crystal & theory & remark & result \\
\hline
CdO(100) grown on InN(10-10) & ML-r²SCAN+rVV10 with HSE06 band edges & - & valence-band offset (CdO minus InN) -0.60 eV \\
Ca3WO6(10-1) grown on AlAs(110) & ML-r²SCAN+rVV10 with HSE06 band edges & - & valence-band offset (Ca3WO6 minus AlAs) -3.18 eV \\
AgAuF4(112) grown on Ge(100) & ML-r²SCAN+rVV10 with HSE06 band edges & - & valence-band offset (AgAuF4 minus Ge) -1.76 eV \\
NaMgF3(010) grown on SrO(100) & ML-r²SCAN+rVV10 with HSE06 band edges & - & valence-band offset (NaMgF3 minus SrO) -3.61 eV \\
PtF4(100) grown on MgGeO3(11-1) & ML-r²SCAN+rVV10 with HSE06 band edges & - & valence-band offset (PtF4 minus MgGeO3) -0.38 eV \\
RbCl(100) grown on AlP(110) & ML-r²SCAN+rVV10 with HSE06 band edges & - & valence-band offset (RbCl minus AlP) -2.51 eV \\
HfSe3(10-1) grown on Si(110) & ML-r²SCAN+rVV10 with HSE06 band edges & - & valence-band offset (HfSe3 minus Si) 0.34 eV \\
LaP(100) grown on Ba2SnO4(001), coincidence cell 2 & ML-r²SCAN+rVV10 with HSE06 band edges & - & valence-band offset (LaP minus Ba2SnO4) 3.02 eV \\
SrTe(100) grown on ZnCN2(110) & ML-r²SCAN+rVV10 with HSE06 band edges & - & valence-band offset (SrTe minus ZnCN2) 1.96 eV \\
CdCN2(01-12) grown on perovskite CaSnO3(010) & ML-r²SCAN+rVV10 with HSE06 band edges & - & valence-band offset (CdCN2 minus CaSnO3) 1.41 eV \\
LuN(100) grown on PtO2(010) & ML-r²SCAN+rVV10 with HSE06 band edges & - & valence-band offset (LuN minus PtO2) 1.02 eV \\
SiC2N4(100) grown on BeSe(100) & ML-r²SCAN+rVV10 with HSE06 band edges & - & valence-band offset (SiC2N4 minus BeSe) -1.33 eV \\
Ag2O3(010) grown on GaAs(110) & ML-r²SCAN+rVV10 with HSE06 band edges & - & valence-band offset (Ag2O3 minus GaAs) -1.21 eV \\
GdVO4(110) grown on Y2SiO5(10-1) & ML-r²SCAN+rVV10 with HSE06 band edges & 4f levels left out & valence-band offset (GdVO4 minus Y2SiO5) -0.57 eV \\
KNO3(11-20) grown on MoSe2(0001) & ML-r²SCAN+rVV10 with HSE06 band edges & - & valence-band offset (KNO3 minus MoSe2) -2.40 eV \\
Fm-3m Rb2PbCl6(110) on Cc Cu2GeS3(010) & ML-r²SCAN+rVV10 with HSE06 band edges & - & valence-band offset (Rb2PbCl6 minus Cu2GeS3) -1.74 eV \\
4H SiC(11-20) grown on Ta3N5(001) & ML-r²SCAN+rVV10 with HSE06 band edges & - & valence-band offset (SiC minus Ta3N5) 0.94 eV \\
SrZnO2(001) grown on InGaN2(100) [wurtzite (11-20)] & ML-r²SCAN+rVV10 with HSE06 band edges & - & valence-band offset (SrZnO2 minus InGaN2) -1.25 eV \\
R-3m NaHoS2(10-14) on R-3m Ba3V2O8(0001) & ML-r²SCAN+rVV10 with HSE06 band edges & 4f levels left out & valence-band offset (NaHoS2 minus Ba3V2O8) 2.46 eV \\
R-3 BaSnF6(01-12) on I-42d CuGaSe2(101) & ML-r²SCAN+rVV10 with HSE06 band edges & - & valence-band offset (BaSnF6 minus CuGaSe2) -5.83 eV \\
Cu2GeS3(010) grown on hexagonal MoTe2(0001) & ML-r²SCAN+rVV10 with HSE06 band edges & - & valence-band offset (Cu2GeS3 minus MoTe2) -0.31 eV \\
Fm-3m ScN(100) on I222 Ag2BaSnS4(001) & ML-r²SCAN+rVV10 with HSE06 band edges & - & valence-band offset (ScN minus Ag2BaSnS4) 0.36 eV \\
rhombohedral CuAlO2(01-12) grown on MgTe2(110), coincidence cell 2 & ML-r²SCAN+rVV10 with HSE06 band edges & - & valence-band offset (CuAlO2 minus MgTe2) -0.98 eV \\
cubic C(100) grown on KDyS2(0001) & ML-r²SCAN+rVV10 with HSE06 band edges & 4f levels left out & valence-band offset (C minus KDyS2) -1.79 eV \\